# Properties predicted by machine learning for materials that may not exist (not first-principles results)

Formula, Functional, Energy per unit interface area [J/m²]
Zn on a 4H-SiC(000-1) substrate, ML-r²SCAN, 1.64
ZrPd3 on an InAlAs2(001) substrate, ML-r²SCAN, 0.99
Rh2Ge on a Ga2AsP(001) substrate, ML-r²SCAN, 0.68
HfGe2 on a H-terminated diamond(001) substrate, ML-r²SCAN, 1.38
Ca3Au on a ZnTe(001) substrate, ML-r²SCAN, -2.20
WSi2 on ZnO(0001), ML-r²SCAN, -0.26
PdAs2 on a GaN(10-10) substrate, ML-r²SCAN, 1.90
ZrVSi on a GaN(0001) substrate, ML-r²SCAN, 0.49
LuB2 on a 6H-SiC(0001) substrate, ML-r²SCAN, 1.19
Rh2Si on InAlAs2(110), ML-r²SCAN, 0.87
NbAl3 on a GaP(001) substrate, ML-r²SCAN, 1.13
NiGe on a BeTe(110) substrate, ML-r²SCAN, 1.33
GdSi2 on an InGaAs2(001) substrate, ML-r²SCAN, -0.53
VB2 on Ge(110), ML-r²SCAN, 1.64
NiBi2 on a SiGe(110) substrate, ML-r²SCAN, 0.36
V3Pt on GaSb(110), ML-r²SCAN, 0.94
Fe on a BP(001) substrate, ML-r²SCAN, 3.62
Hf5Sn3 on ZnO(10-10), ML-r²SCAN, -2.36
TiIr on a BP(110) substrate, ML-r²SCAN, 1.14
ErGa2 on Si(001), ML-r²SCAN, 0.73
LaOs2 on a Ga2AsP(110) substrate, ML-r²SCAN, -1.06
LaSe on a 6H-SiC(000-1) substrate, ML-r²SCAN, 2.04
Nb3Sn on an InAlAs2(110) substrate, ML-r²SCAN, 0.70
TiP on a c-BN(001) substrate, ML-r²SCAN, 3.53
TaSi2 on a ZnO(0001) substrate, ML-r²SCAN, -0.24
ZrZn2 on AlGaN2(10-10), ML-r²SCAN, -0.02
Mo2C on a β-Ga2O3(001) substrate, ML-r²SCAN, 2.19
RhGe on a ZnTe(001) substrate, ML-r²SCAN, 1.10
NbSi2 on BeTe(110), ML-r²SCAN, 1.57
PtCoO2 on a Ga2AsSb(110) substrate, ML-r²SCAN, -1.72
SrVO3 on an InAs(001) substrate, ML-r²SCAN, 0.13
Zr2Ag on GaN(000-1), ML-r²SCAN, -0.69